Calculated results with some random noise added

| crystal | system | theory | remark | transition level ε(+/2+) measured down from the CBM [eV] |
|---|---|---|---|---|
| monoclinic HfO2 | (F_O–La_Hf) defect complex | approximate HSE06 | the host may rearrange around F_O–La_Hf(+2) | 5.83 |